Properties predicted by machine learning for possibly hypothetical materials:

- ScAlN2(100) (Pmc2_1) [wurtzite (11-20)] on a HfO2(111) (Fm-3m) substrate, lattice match 2: ML-r²SCAN+rVV10 with HSE06 band edges valence band offset E_v(ScAlN2) − E_v(HfO2) 1.70 eV
- HoCrInCo (space group P-6, No. 174): ML-r2SCAN bulk modulus K 84 GPa
- ScRh3P (112) surface (space group I4mm, No. 107): ML-PBEsol work function 4.62 eV
- Ba4TiTe3 (space group P-3m1, No. 164): ML-r²SCAN+rVV10 plasma frequency 0.93 eV
- Si0.875Sn0.125/Si0.75Ge0.25 on Si0.40625Ge0.59375(001): ML-HSE06 + SOC (remark: this method failed a lab check) valence band offset E_v(Si0.875Sn0.125) − E_v(Si0.75Ge0.25) 0.07 eV
- CdCl2(0001) (R-3m) deposited on LaZn5(11-21) (P6/mmm): ML-r²SCAN+rVV10 (remark: this method failed a lab check) work of separation W_sep 0.49 J/m2
- GeS monolayer/1T-TaSe2 interface: ML-r²SCAN+rVV10 unrelaxed separation energy per unit area 0.32 J/m2
- PdNi3 (space group Pmmn, No. 59): ML-r2SCAN bulk resistivity at room temperature 3.62 μΩ cm
- Ru(10-10) (P6_3/mmc) deposited on BaGeF6(01-12) (R-3m): ML-r²SCAN+rVV10 (remark: this method failed a lab check) work of separation W_sep 0.57 J/m2
- Cs4In3GaTe8 (001) surface (space group Cc, No. 9): ML-r²SCAN+rVV10 E_surf 0.28 J/m2
- Li4SnGa2 (space group R3m): ML-r²SCAN, quasi-harmonic to first order r2SCAN-calculated average linear thermal expansivity at T = 300 K 28.0 ppm/K
- RhBeSi (space group P63/mmc): ML-r2SCAN unscreened plasma frequency ω_p from the r²SCAN functional 6.70 eV